Predictions of a model fitted to DFT for real and hypothetical materials:

## Co (0001) deposited on paratellurite-type TeO2 (100)
ML-r2SCAN+rVV10 with HSE06 band edges results
electron barrier: 1.98 eV

## Cu (111) deposited on rock salt-type KBr (110)
ML-r2SCAN+rVV10 with HSE06 band edges results
electron barrier: 2.30 eV

## In(101) on LiGaO2(100) (β-NaFeO2 structure)
ML-r2SCAN+rVV10 with HSE06 band edges results
electron barrier: 1.55 eV

## Co (0001) deposited on lithiophosphate-type Li3PO4 (110)
ML-r2SCAN+rVV10 with HSE06 band edges results
electron barrier: 4.71 eV

## Co (0001) deposited on wurtzite-type GaN (11−20)
ML-r2SCAN+rVV10 with HSE06 band edges results
electron barrier: 1.21 eV

## Cr (110) deposited on GeO2 (0001) (quartz type)
ML-r2SCAN+rVV10 with HSE06 band edges results
electron barrier: 0.93 eV

## CuPd (110) deposited on rhombohedral trifluoride-type AlF3 (11−20)
ML-r2SCAN+rVV10 with HSE06 band edges results
electron barrier: 1.88 eV

## Os (0001) deposited on rock salt-type LiF (110)
ML-r2SCAN+rVV10 with HSE06 band edges results
electron barrier: 6.29 eV

## Rh (111) deposited on fluorite-type CeO2 (111)
ML-r2SCAN+rVV10 with HSE06 band edges results
electron barrier: 0.90 eV

## In(101) on LiCl(110) (rock salt structure)
ML-r2SCAN+rVV10 with HSE06 band edges results
electron barrier: 3.70 eV

## Au (001) deposited on rock salt-type LiF (110)
ML-r2SCAN+rVV10 with HSE06 band edges results
electron barrier: 6.49 eV

## Pb (001) deposited on zinc blende-type BAs (110)
ML-r2SCAN+rVV10 with HSE06 band edges results
electron barrier: 1.50 eV